# Learned estimates of DFT results (not first-principles results)

[ML-r²SCAN+rVV10] amorphous Sn16Ga13Te71 (remark: a learned potential made the glass): Young's modulus (Y) = 23.3 GPa
[an ML model of a learned potential] amorphous Se₀.₇₇Te₀.₁₅As₀.₀₈: volumetric mass density = 4.45 g/cm³
[ML-r2SCAN meta-GGA] Sc₃Al₂Cu₁₉Ni₃Sn₃ [Pm]: estimated E_gap = 0.00 eV
[ML-r²SCAN+rVV10 with HSE06 band edges] CdIn₂GeAs₄ [I4̄2m], Sn_In defect (remark: further charges may be stable): ε(+1/0) − E_v = 0.46 eV
[ML-HSE06 with spin–orbit coupling] Al₀.₉₃₇₅Ga₀.₀₆₂₅As/In₀.₅Al₀.₃₇₅Ga₀.₁₂₅P heterojunction, coherently strained to (001)-oriented GaAs (remark: this method failed a lab check): valence band lineup (Al₀.₉₃₇₅Ga₀.₀₆₂₅As measured from In₀.₅Al₀.₃₇₅Ga₀.₁₂₅P) = 0.18 eV
[an ML model of a dielectric-dependent hybrid with spin–orbit coupling] SrZr₀.₅Sn₀.₅O₃/KTa₀.₂₅Nb₀.₇₅O₃ heterojunction, coherently strained to (001)-oriented LaScO₃ (remark: this method failed a lab check): valence band lineup (SrZr₀.₅Sn₀.₅O₃ measured from KTa₀.₂₅Nb₀.₇₅O₃) = -0.74 eV
[ML-r²SCAN+rVV10] P4₂/mnm IrO₂(100) on top of Pm3̄m ScAl₃(111) (remark: this method failed a lab check): separation work = 4.87 J/m2
[ML-r²SCAN+rVV10 with HSE06 band edges] P3₁21 Te(101̄0)/R3̄m RbHoO₂(0001) heterostructure (remark: 4f levels left out): valence band lineup (Te measured from RbHoO₂) = 0.34 eV
[ML-r²SCAN with HSE06 band edges] Sr₃W₂O₉ [C2/c], N_O defect, optimal growth conditions for forming the defect (remark: further charges may be stable): E_form (E_F at midgap) = 1.87 eV
[ML-r²SCAN+rVV10 with HSE06 band edges] Im3̄m Na(111)/Pnma YScO₃(110) stack (remark: this method failed a lab check): n-type barrier height = 2.16 eV
[ML-r2SCAN meta-GGA] amorphous SiO₂/HfO₂ with a mixed-oxide dipole layer (50% Ba, 50% Ga) (remark: a learned potential made the glass; this method failed a lab check; the HfO2 is largely crystalline): ΔV_th = -0.747 V
[ML-r2SCAN meta-GGA] Gd₅Pt₂In₄ [Pbam]: rigidity modulus = 36.6 GPa
[ML-r2SCAN meta-GGA] SrAg₂AlSe₄ [P3₁21]: B_0 = 48.7 GPa
[ML-r2SCAN meta-GGA] Pd₃Sn on a CdZnTe₂(001) substrate: energy per unit interface area = 0.72 J/m2
[ML-r²SCAN+rVV10] amorphous B₀.₉₅Nb₀.₀₅Ox (remark: a learned potential made the glass): Young's modulus (Y) = 34.4 GPa
[ML-r²SCAN+rVV10 with HSE06 band edges] K(110)–Sr₂TiO₄(001) interface: n-type barrier height = 0.20 eV
[ML-r²SCAN+rVV10] C₁₄H₁₃Te₅Sb [P1̄]: electron effective mass = 1.10 mₑ
[ML-DD-RSH-CAM] Mn2SiO5 [Pnma], Mn on Si's site (remark: further charges may be stable): ε(0/-1) − E_v = 2.12 eV
[ML-r2SCAN meta-GGA] amorphous SiCNH (atomic ratio Si:C:N:H = 41:19:20:20, density 2.254 g/cm³) (remark: a learned potential made the glass): static k value = 7.8
[ML-r²SCAN and r²SCAN+rVV10] RbCuBr₂ [Cmcm]: high-frequency relative permittivity = 3.44
[ML-r²SCAN+rVV10] RbCuTe [P6₃/mmc], (101̄0) facet: surface energy γ = 0.45 J/m2
[ML-r²SCAN+rVV10 with HSE06 band edges] Ti(0001) on SnO2(101) (rutile structure): n-type barrier height = -0.16 eV
[ML-r2SCAN meta-GGA] Yb₂MnS₄ [Fd3̄m], (331) facet: surface energy γ = 0.76 J/m2
[ML-r²SCAN+rVV10] ML SnSe₂ contacted by Ta₂Se: rigid work of separation = 0.45 J/m2